Surrogate-model predictions

Task: estimate the estimated r2SCAN+rVV10 result for P6/mmm SrPd5(0001) on P63/mmc Cr2AlC(0001).
Answer: separation work 5.1 J/m²